ML-r²SCAN+rVV10 predicts that amorphous Bi₀.₆₉Hf₀.₃₁O₁.₀₀₇N₀.₄₃₂ (remark: a learned potential made the glass) has a formation energy of -1.77 eV/atom.
ML-r²SCAN+rVV10 with HSE06 band edges gives TiAl(101) on NaTaO3(120) (orthorhombic perovskite structure) an electron barrier of -0.10 eV.